| Formula | Space group | Functional | Fraction of incident sunlight absorbed by an opaque specimen [%] |
|---|---|---|---|
| Zr$_3$TlCdGa$_3$Ni$_4$ | R-3m | ML-r2SCAN | 47 |
| Pd$_5$FeGe | C2/c | ML-r2SCAN | 37 |
| BaRhAuP | P4/nmm | ML-r2SCAN | 49 |
| Mg$_3$ScS$_4$ | Cmmm | ML-r2SCAN | 72 |
| dinickel germanide | P2$_1$/m | ML-r2SCAN | 41 |
| Sc20Sb16TeO3 | Immm | ML-r2SCAN | 58 |
| Pt$_6$Mo$_5$Si | Immm | ML-r2SCAN | 34 |
| IrRhP$_2$ | Cmcm | ML-r2SCAN | 51 |
| Sr$_2$Ag$_4$NiAs$_3$ | P-4m2 | ML-r2SCAN | 54 |
| ThPd$_3$Zn$_9$ | C2/m | ML-r2SCAN | 31 |
| Rh$_2$Pt$_8$Zn | C2/m | ML-r2SCAN | 23 |
| La5BiTe4 | C2/m | ML-r2SCAN+rVV10 | 58 |